Estimated by a model fitted to DFT

Within ML-estimated r²SCAN+rVV10, a film of rhombohedral MgAl2Se4 (0001) on chalcopyrite MgGeP2 (110) is found to have a W_sep of 0.2 J m⁻². Pm-3m ZrRu(100) on I-42d ZnSnAs2(110) was studied in ML-estimated r²SCAN+rVV10 (remark: this method failed a lab check: work of separation), where its W_sep equals 3.1 J m⁻².